Estimates, from a fitted model

Columns: ML-estimated bandgap [eV]; ML-estimated thermal conductivity [W m⁻¹ K⁻¹]; ML-estimated volume per atom [Å³/atom]; ML-estimated low-frequency dielectric constant
Mn0.26Ca0.74SiN2: 3.5 6.4 12.2 12.4
Cu2MnSiSe4: 2.2 1.5 22 10.1
indium chromium selenide In0.95Cr0.05Se: 1.1 2.1 27 14.2
GdSCl: 3.4 1.4 24 13.6
La3Mn3Nb2S13: 1.2 1.1 21 24.0
Bi1.95B0.05S2O: 1.0 1.1 22 132
AgCdAsSe3: 1.6 0.42 24 16.0
Ag3SbS3.47Se0.53: 1.4 0.27 23 11.9
calcium bismuth telluride Ca2Bi2Te5: 0.55 1.1 33 58
CdAs0.01O0.99: 2.4 7.0 13.0 18.3
Rb3Eu3P4S16: 1.8 1.2 26 9.6
P-31m ZrTi2S6: 0.9 4.1 20 86
MgCu2Sn0.7Ge0.3S4: 1.8 2.4 20 9.2
Eu0.99Pb0.01CdGeS4: 2.5 1.3 24 10.7
calcium iron bromide Ca0.95Fe0.05Br2: 4.7 1.5 32 6.4
Cu2CdGe0.23Si0.77Se4: 1.7 1.3 22 10.6